- Pmmn Cu$_{3}$Sn(100)/P$\bar{3}$m1 silver subfluoride (01$\bar{1}$1) interface: ML-r²SCAN+rVV10 (remark: this method failed a lab check) work of separation 1.53 J m-2
- P4/nmm zirconium monosulfide (001)/I$\bar{4}$2d copper gallium diselenide (110) interface: ML-r²SCAN+rVV10 (remark: this method failed a lab check) work of separation 0.59 J m-2